These calculated values have been blurred a little, so none is exact

formula	symmetry	system	theory	remark	result
monoclinic HfO2	P21/c	Ca on Hf's site next to interstitial H	approximate HSE06 hybrid DFT	the host may rearrange around Ca_Hf(0)	Eb (positive = bound) for neutral defects 4.76 eV
diamond cubic Si	Fd-3m	N on Si's site next to Pt on Si's site	approximate HSE06 hybrid DFT	-	Eb (positive = bound) for neutral defects 1.07 eV
fluorite calcium difluoride	-	La_Ca-H_i complex	approximate HSE06 hybrid DFT	the host may rearrange around La_Ca–H_i(-2); the host may rearrange around La_Ca(-1)	Eb (positive = bound) for (La_Ca-H_i)[-2] formed from La_Ca[-1] + H_i[-1] -0.11 eV
gallium mononitride	-	B_Ga-Si_Ga complex	approximate HSE06 hybrid DFT	-	Eb (positive = bound) for (B_Ga-Si_Ga)[+1] formed from B_Ga[0] + Si_Ga[+1] 0.27 eV
2H-WSe2	P63/mmc	N on Se's site next to Ta on W's site	approximate HSE06 hybrid DFT	-	Eb (positive = bound) for (N_Se-Ta_W)[-2] formed from N_Se[-1] + Ta_W[-1] -0.31 eV
baddeleyite (zirconium(IV) oxide)	-	Sr_Zr-Sr_Zr complex	approximate HSE06 hybrid DFT	the host may rearrange around Sr_Zr–Sr_Zr(-2); the host may rearrange around Sr_Zr(0)	Eb (positive = bound) for (Sr_Zr-Sr_Zr)[-2] formed from Sr_Zr[-2] + Sr_Zr[0] 1.01 eV
cubic yttrium sesquioxide	Ia-3, cubic	Hf_Y-V_O complex	approximate HSE06 hybrid DFT	-	Eb (positive = bound) for (Hf_Y-V_O)[-2] formed from Hf_Y[-1] + V_O[-1] 0.66 eV
4H-carborundum	P6_3mc, hexagonal	Mg_Si-P_C complex	approximate HSE06 hybrid DFT	-	Eb (positive = bound) for (Mg_Si-P_C)[+1] formed from Mg_Si[0] + P_C[+1] 0.72 eV